Estimated by a model fitted to DFT

surrogate r2SCAN+rVV10 gives Pm-3n Mo3Ga(110) on R-3m RbTmS2(0001) (remark: this method failed a lab check: work of separation) a work of separation per unit area of 0.5 J m-2. surrogate r2SCAN+rVV10 predicts that P63/m Nb3S4(10-10) on R-3c AlF3(10-14) (remark: this method failed a lab check: work of separation) has a work of separation per unit area of 1 J m-2. surrogate r2SCAN+rVV10 gives a fcc Rh(111)/tetragonal MnAl(001) stack a work of separation per unit area of 5 J m-2. surrogate r2SCAN+rVV10 predicts that W(110) on a Ta-terminated ε-TaN-structured TaN(0001) substrate (remark: this method has passed no lab check, and failed one on pairs that react) has an interface separation energy of 6.3 J m-2. surrogate r2SCAN+rVV10 predicts that a cubic ZrMo2(100)/fcc Th(100) stack has a work of separation per unit area of 3.4 J m-2. surrogate r2SCAN+rVV10 gives a cubic LuRh2(110)/tetragonal CuGaS2(110) stack (remark: this method failed a lab check: work of separation) a work of separation per unit area of 2.1 J m-2. surrogate r2SCAN+rVV10 predicts that an orthorhombic GdAlO3(110)/cubic C(111) stack has a work of separation per unit area of 1.3 J m-2. surrogate r2SCAN+rVV10 predicts that an α2-Ti3Al(0001)/cubic Ar(111) stack (remark: this method failed a lab check: work of separation) has a work of separation per unit area of 0.1 J m-2. surrogate r2SCAN+rVV10 gives P21 HfZrO4(001) [ferroelectric hafnia (100)] on Pnma Ca2Si(001) a work of separation per unit area of 1.3 J m-2. surrogate r2SCAN+rVV10 predicts that an orthorhombic TiGe2(111)/β-WP2(021) stack has a work of separation per unit area of 1.4 J m-2. surrogate r2SCAN+rVV10 gives a bcc Na(110)/cubic ThN(110) stack a work of separation per unit area of 0.8 J m-2. surrogate r2SCAN+rVV10 predicts that a CaFe2O4-type SrY2O4(001)/orthorhombic ScAlN2(110) [wurtzite (10-10)] stack has a work of separation per unit area of 1.9 J m-2.